# Learned estimates of DFT results (not calculations)

Crystal  Space group  System  Theory  Work function [eV]
Co2Pt  C2/m  (201) surface  ML-r2SCAN  4.87